# Output of a DFT surrogate for real and hypothetical materials (not calculations)

ML-DFT (r2SCAN) run on Ti3InC2 MAX phase finished: plasma frequency = 3.4 eV
ML-DFT (r2SCAN) run on Y3AuC2 in P63/mmc, (10-13) surface plane finished: work function = 2.9 eV
ML-DFT (r2SCAN) run on CdZnGa4Se4S4 in P-42m finished: electronic permittivity = 6.1
ML-DFT (r2SCAN) run on Tl7AlO12 in R-3 finished: estimated band gap = 0.0 eV